Output of a DFT surrogate:

[ML-DFT-r2SCAN] monoclinic Ga3Ni5P4 in Pm, no. 6: 66 component of the elastic stiffness tensor in Voigt notation = 71 GPa
[ML-DFT-r2SCAN] orthorhombic ScZrAl2 in Cmmm, no. 65: shear-wave speed cs = 3.7 km s⁻¹
[ML-DFT-r2SCAN] hexagonal AuGe in P63/mmc, no. 194: density = 11 g cm⁻³
[ML-DFT-r2SCAN] monoclinic HfTiSbO6 in C2/c, no. 15, at T = 300 K: phonon frequency below which 50% of the heat is carried = 61 cm-1